crystal  symmetry  system  method  remark  result
1L WSi$_2$N$_4$/Ni(100)  -  -  ML-r2SCAN+rVV10  -  unrelaxed work of adhesion 0.8 J m⁻²
a-Ta$_{51}$Zr$_{28}$B$_{21}$  -  -  ML-r2SCAN  a learned potential made the glass; the modulus is about 15% above a fully relaxed glass's  E 135 GPa
(01$\bar{1}$2)-oriented copper(II) hexafluorozirconate surface  No. 148  -  ML-r2SCAN+U  -  surface formation energy 0.3 J m⁻²
AgZnMg$_3$Y$_5$  No. 123  -  ML-r2SCAN  -  estimated bandgap energy 0.0 eV
NiMnLi$_{10}$F$_{16}$  No. 65  -  ML-r2SCAN+U+rVV10  -  bulk modulus K 67 GPa
BaTm3Si4Ni4Sn  Immm  -  ML-r2SCAN  -  bulk resistivity at room temperature 35 μΩ-cm
TaZr gate on a-Al$_2$O$_3$  -  -  ML-r2SCAN  a learned potential made the glass; this method failed a lab check  metal gate effective work function 3.7 eV
TaY$_2$S$_5$  No. 11  -  ML-r2SCAN+rVV10  -  bulk modulus K 78 GPa
Zr$_5$Hf$_5$Ge$_8$O$_4$  No. 63  -  ML-r2SCAN  -  elastic shear modulus 84 GPa
1L Sb$_2$Te$_3$/MoSi$_2$(110)  -  -  ML-r2SCAN+rVV10 with HSE06 band edges  this method failed a lab check  electron barrier height -0.2 eV
Mg6N3ClF2  P-3m1  -  ML-r2SCAN  -  bulk modulus K 99 GPa
CaAcCr2O8  Amm2  -  ML-r2SCAN+U  -  formation energy -2.6 eV atom⁻¹
VY$_3$O$_6$  No. 148  neutral Va$_\text{O}$, O-rich  ML-r2SCAN+U  -  ΔE$_f$ 6.5 eV
ScTlGeSe$_3$  No. 11  -  ML-r2SCAN+rVV10  -  formation energy -1.0 eV atom⁻¹
CuPd(110) on GeO2(0001) (quartz structure)  -  -  ML-r2SCAN+rVV10 with HSE06 band edges  -  electron barrier height 0.5 eV
IrO$_2$ on top of c-BN(110)  -  -  ML-r2SCAN with HSE06 band edges  this method failed a lab check  electron barrier height 4.6 eV
Sr9Ca3Mo8N24  Imm2  -  ML-r2SCAN  -  estimated bandgap energy 2.0 eV
V(BF4)F4  Cmcm  neutral B vacancy, B-rich  ML-r2SCAN+rVV10  -  ΔE$_f$ 12.4 eV
1L ZrSe$_3$/Cu(111)  -  -  ML-r2SCAN+rVV10  -  unrelaxed work of adhesion 1.5 J m⁻²
amorphous Zr66Y34 oxide  -  -  ML-r2SCAN+rVV10  a learned potential made the glass  ΔE$_f$ -3.7 eV atom⁻¹
non-crystalline (Al$_2$O$_3$)$_{0.472}$(SiO$_2$)$_{0.374}$(B$_2$O$_3$)$_{0.154}$  -  -  ML-r2SCAN+rVV10  a learned potential made the glass  ΔE$_f$ -3.0 eV atom⁻¹
PdCdMgCaF$_8$  No. 1  -  ML-HSE06  -  estimated bandgap energy 3.8 eV
(10$\bar{1}$)-oriented La$_3$SbO$_3$ surface  No. 12  from the bulk band edges  ML-r2SCAN  -  VBM depth below vacuum 3.0 eV
Rh2GeSi  P21/m  -  ML-r2SCAN  -  unscreened plasma frequency 4.0 eV